BiCr3S6 (P21/m) / ML-r2SCAN+rVV10 / incompressibility: 66 GPa
PbMgGa2N4 (I-42m) / ML-r²SCAN / incompressibility: 151 GPa
MgZnCd2S4 (I-42m) / ML-r²SCAN / incompressibility: 64 GPa
Sr13Fe4VO18 (Fmm2) / ML-r2SCAN+U / incompressibility: 99 GPa